Estimates, from a fitted model

Columns: ML-estimated lattice constant a [angstroms]; ML-estimated enthalpy of formation [eV/atom]; ML-estimated volume per atom [Å³]; ML-estimated Debye temperature [kelvin]; ML-estimated polycrystalline shear modulus [GPa]
EuSi₀.₈Nb₀.₂N₃ (I4/mcm, No. 140) | 8.3, -1.2, 12.92, 450, 74
LaCoIn (P6̄2m, No. 189) | 7.2, -0.36, 22.7, 230, 28.9
Fe₃Sr₅F₁₉ (I4cm, No. 108) | 7.7, -3.5, 14.12, 350, 27.9
NaMnC3O3 (R-3) | 6.8, -1.1, 13.07, 370, 20.0
EuNi₂Sb₂ (I4/mmm, No. 139) | 4.35, -0.65, 19.90, 210, 32.4
PS₂ (I4/mmm, No. 139) | 6.08, -0.29, 23.9, 210, 8.9
BiPtAu (F-43m) | 7.4, -0.13, 19.84, 170, 31.3
Rb₂SnBr₅.₁₈I₀.₈₂ (Fm3̄m, No. 225) | 11.0, -1.4, 35.8, 120, 6.2
ZrFe₀.₅₆Co₁.₄₄ (Fd3̄m, No. 227) | 6.5, -0.35, 14.25, 370, 65
Na₂CrLu₂O₇ (P4̄2₁m, No. 113) | 7.7, -2.8, 13.35, 360, 36.7
Tb3SnB (Pm-3m) | 4.87, -0.63, 24.2, 280, 53
Y₃SBi₅ (P6₃/mcm, No. 193) | 8.4, -1.0, 27.4, 160, 22.3
Er₀.₆Sb₀.₄I₃ (R3̄, No. 148) | 8.9, -1.0, 42.1, 110, 7.3
KTmSe₂ (R3̄m, No. 166) | 4.15, -2.0, 28.0, 240, 26.0
NbCd (Pm3̄m, No. 221) | 3.08, 0.08, 18.91, 300, 56
Co2Ti0.34V0.66Sn (Fm-3m) | 6.16, -0.24, 13.76, 360, 72
YbSi₂N₂ (I4/mmm, No. 139) | 3.92, -1.1, 13.00, 510, 94
Co19Cr19Cu9Ir19Ni34 (Fm-3m) | 3.48, -0.06, 12.03, 390, 98
Ge₀.₈₅Si₀.₁₅O₂ (P3₁21, No. 152) | 5.37, -2.1, 13.01, 380, 30.9
RbSmTe2 (R-3m) | 4.55, -1.6, 38.0, 170, 17.1
MgZnSn (F-43m) | 6.5, -0.18, 22.4, 300, 32.3
AgSbP₅ (P4/n, No. 85) | 8.4, -0.03, 21.2, 280, 26.5
SrMn₂ (P6₃/mmc, No. 194) | 6.19, 0.09, 22.8, 240, 23.7
K₂LuInO₄ (P3̄m1, No. 164) | 3.45, -2.5, 14.77, 400, 55